# Estimates from a network trained on simulations

With ML-HSE06 + SOC, we obtain for the indium phosphide/InGaSb (In fraction 0.4375) heterojunction on a (001) InP substrate (remark: this method failed a lab check) a conduction band step from InP to In0.4375Ga0.5625Sb of 0.31 eV.
Calculations on the AlGaSb (Al fraction 0.625)/InAsP (P fraction 0.5625) heterojunction on a (001) InP substrate with ML-HSE06 + SOC (remark: this method failed a lab check) yield a conduction band step from Al0.625Ga0.375Sb to InAs0.4375P0.5625 of -0.80 eV.
With ML-HSE06 + SOC, we obtain for the ZnMgSe (Zn fraction 0.4375)/InAsP (P fraction 0.9375) heterojunction on a (001) InP substrate (remark: this method failed a lab check) a conduction band step from Zn0.4375Mg0.5625Se to InAs0.0625P0.9375 of -0.59 eV.
Calculations on the InAlAs (In fraction 0.875)/In0.25Al0.75As0.875P0.125 heterojunction on a (001) In0.375Al0.625As substrate with ML-HSE06 + SOC (remark: this method failed a lab check) yield a conduction band step from In0.875Al0.125As to In0.25Al0.75As0.875P0.125 of 0.77 eV.